Calculated results with some random noise added

Compound, Symmetry, System, Method, Binding energy in the neutral charge state [eV]
diamond cubic Si, Fd-3m, B on Si's site next to interstitial Cr, approximate HSE06, 1.81